# Neural-network predictions (not simulated directly)

ML-r2SCAN meta-GGA predicts that a-MgZrTa (atomic ratio Mg:Zr:Ta = 56:32:12) (remark: a learned potential made the glass; the modulus is about 15% above a fully relaxed glass's) has a Young's modulus of elasticity of 61 GPa.
ML-r²SCAN+rVV10 with HSE06 band edges gives ML PbI2/ZrSiS (remark: this method failed a lab check) a Schottky barrier to the conduction band of 0.59 eV.
ML-r2SCAN meta-GGA gives Sc4AuFe2Ga [R-3m, No. 166] an estimated energy band gap of 0.00 eV.
ML-r²SCAN+rVV10 gives orthorhombic Sr2SnS4(100) on a tetragonal Zr3GeO8(101) substrate (remark: this method failed a lab check) a W_sep of 1.17 J/m2.
ML-r²SCAN with HSE06 band edges predicts that a Ti atom occupying a Ta lattice site (Ti_Ta) in SrTaF7 [P21/m, No. 11] (remark: further charges may be stable) has a charge-state transition level (+1/0) referenced to the VBM of 0.81 eV.
ML-r²SCAN+rVV10 with HSE06 band edges gives Fm-3m Co2FeAl(110) on Pnma BiCuS2(001) (remark: this method failed a lab check) a Schottky barrier to the conduction band of 0.10 eV.
ML-r²SCAN+rVV10 predicts that the (110) surface of Mn5H5N3S3 [C2/c] has a valence band maximum below the vacuum level of 4.59 eV.
ML-r2SCAN meta-GGA gives Y9Fe7B12C [Fmm2, No. 42] a G of 77 GPa.
ML-r²SCAN+rVV10 predicts that ML WSi2N4/1T-TaS2 has an unrelaxed interfacial cleavage energy of 0.32 J/m2.
ML-r2SCAN meta-GGA predicts that a-CoTaB (atomic ratio Co:Ta:B = 84:5:11) (remark: a learned potential made the glass) has a density of 9.36 g/cc.
ML-r²SCAN with hybrid band edges gives the amorphous DyO1.09N0.27/InP interface (remark: a learned potential made the glass; this method failed a lab check; 4f levels left out) an electron injection barrier of 1.87 eV.
ML-r2SCAN meta-GGA gives Ba in the Rh matrix (T = 650 K) a segregation free energy at grain boundaries (ΔF_seg) of -2.16 eV.
ML-r²SCAN+rVV10 predicts that Na2SmMgI2Br5 [Cmmm, No. 65] has an effective mass of holes of 1.75 m0.
an ML model of a learned potential predicts that non-crystalline Ti–Ta–La–O (16.1 at.% Ti, 9.6 at.% Ta, 7.2 at.% La and 67.1 at.% O) has a density of 5.80 g/cc.
ML-r²SCAN+rVV10 with HSE06 band edges predicts that the Ta3N5(110)–Pb(111) interface has a Schottky barrier to the conduction band of 0.28 eV.
ML-r²SCAN+rVV10 predicts that ML GaTe/IrO2(110) has an unrelaxed interfacial cleavage energy of 0.65 J/m2.